{"formula": "TlUH2Cl8", "sg": "P-1", "xc": "ML-r²SCAN+rVV10", "m_e* [m0]": 18.7}
{"formula": "monolayer WSi2N4 on IrO2(110)", "xc": "ML-r²SCAN+rVV10 with HSE06 band edges", "remark": "this method failed a lab check", "n-SBH [eV]": 2.16}
{"formula": "Hg5S4Se", "sg": "P3m1", "xc": "ML-r²SCAN+rVV10", "K_0 [GPa]": 58}
{"formula": "Hf2Nb3Ge4Pd", "sg": "I4/m", "xc": "ML-r2SCAN", "resistivity ρ at 300 K [μΩ·cm]": 52}
{"formula": "CuPd(110) on Ti2N(110) (anti-rutile structure)", "xc": "ML-r²SCAN+rVV10", "remark": "this method failed a lab check", "work of separation W_sep [J m-2]": 3.74}
{"formula": "Tb2Mg2MnFe3B12", "sg": "Cmmm, orthorhombic", "xc": "ML-r2SCAN", "elastic shear modulus [GPa]": 163}
{"formula": "Zr2TiCo9", "sg": "P4/mmm", "xc": "ML-r2SCAN", "predicted band-gap energy [eV]": 0.00}
{"formula": "Zr dissolved in Al at 900 K", "xc": "ML-r2SCAN", "GB segregation free energy [eV]": -0.42}
{"formula": "Pd5Ag4Au4", "sg": "I4/m, tetragonal", "xc": "ML-HSE06", "predicted band-gap energy [eV]": 0.00}
{"formula": "ZrCr2 contact to α-Ga2O3(0001)", "xc": "ML-r²SCAN with HSE06 band edges", "remark": "this method failed a lab check", "n-SBH [eV]": 0.20}
{"formula": "Cs2YbYSe4", "sg": "P-1, triclinic", "case": "temperature: 300", "xc": "ML-r2SCAN", "lattice contribution to the thermal conductivity at 300 K (directional average, single isotope per element, r2SCAN + BTE) [W m⁻¹ K⁻¹]": 1.63}
{"formula": "La6V3Zn2S2N6", "sg": "P-6m2", "xc": "ML-r²SCAN+rVV10", "elastic shear modulus [GPa]": 57}
{"formula": "Sr2SiO4", "sg": "I4/mmm", "case": "Li on Sr's site, in the growth that favours it most", "xc": "ML-r²SCAN with HSE06 band edges", "remark": "further charges may be stable", "midgap formation energy [eV]": 0.38}
{"formula": "Sr3NiO4", "sg": "Cmmm, orthorhombic", "xc": "ML-GW (G0W0@r²SCAN)", "predicted band-gap energy [eV]": 3.14}
{"formula": "Sn3GeBi8Se16", "sg": "P1", "xc": "ML-r²SCAN+rVV10", "formation energy from the elements [eV/atom]": -0.39}
{"formula": "ScTa3N6", "sg": "P2_1/m, monoclinic", "xc": "ML-r²SCAN, quasi-harmonic to first order", "α_V/3 at 300 K (r2SCAN) [10⁻⁶/K]": 8.7}
{"formula": "Cu2CdGeTe4(110) (I-42m) grown on Ag2O(110) (Pn-3m)", "xc": "ML-r²SCAN+rVV10", "remark": "this method failed a lab check", "work of separation W_sep [J m-2]": 1.17}
{"formula": "Co2Ga4O9", "sg": "C2/m", "xc": "ML-r2SCAN", "predicted band-gap energy [eV]": 1.57}
{"formula": "Tl4La3CeS8", "sg": "R-3m", "xc": "ML-r²SCAN+rVV10", "formation energy from the elements [eV/atom]": -1.75}
{"formula": "Mg2HfSn2S8 (100)", "sg": "P2_1, monoclinic", "xc": "ML-r²SCAN+rVV10", "E_surf [J m-2]": 0.43}
{"formula": "(Yb,Bi)O_x-inserted amorphous SiO2/HfO2 (inserted cations: 75% Yb, 25% Bi)", "xc": "ML-r2SCAN", "remark": "a learned potential made the glass; this method failed a lab check; the HfO2 is largely crystalline", "shift in threshold voltage [V]": -0.430}
{"formula": "BaHBr(001) (P4/nmm)/BaSnO3(100) (Pm-3m) interface", "xc": "ML-r²SCAN+rVV10 with HSE06 band edges", "valence-band edge of BaHBr above that of BaSnO3 [eV]": 0.57}
{"formula": "Na2Hf3O6(O2)", "sg": "P2_1/m, monoclinic", "xc": "ML-r²SCAN0", "static dielectric constant κ": 10.9}
{"formula": "Hf3PtGa8", "sg": "P-3m1", "xc": "ML-r2SCAN", "resistivity ρ at 300 K [μΩ·cm]": 36.6}
{"formula": "C8H7N3S2 (010)", "sg": "C2, monoclinic", "xc": "ML-r²SCAN+rVV10", "ionisation energy [eV]": 5.21}
{"formula": "amorphous Ba/Si-doped PbO (16 cation % Ba and 6 cation % Si)", "xc": "ML-r²SCAN+rVV10", "remark": "a learned potential made the glass", "modulus of elasticity in tension [GPa]": 31.1}
{"formula": "MoO3(100) (Pnma) grown on Ba3MgNb2O9(11-20) (P-3m1)", "xc": "ML-r²SCAN+rVV10", "remark": "this method failed a lab check", "work of separation W_sep [J m-2]": 0.44}
{"formula": "amorphous Si53Ti47 oxynitride with 12% N", "xc": "an ML model of a learned potential", "mass density (ρ) [g cm⁻³]": 3.06}
{"formula": "Pb3Bi2Te2S4", "sg": "R-3m, rhombohedral", "xc": "ML-r²SCAN+rVV10", "formation energy from the elements [eV/atom]": -0.51}
{"formula": "GaAs/AlAsSb (Sb content 75%) interface, strained to In0.375Al0.625As (001)", "xc": "ML-HSE06 + spin-orbit coupling", "remark": "this method failed a lab check", "conduction-band edge of AlAs0.25Sb0.75 above that of GaAs [eV]": 0.48}
{"formula": "Na2YScS4", "sg": "P2/m, monoclinic", "xc": "ML-HSE06", "high-frequency relative permittivity": 4.91}
{"formula": "MgBi4Te7", "sg": "P-1, triclinic", "xc": "ML-HSE06+D3", "predicted band-gap energy [eV]": 0.81}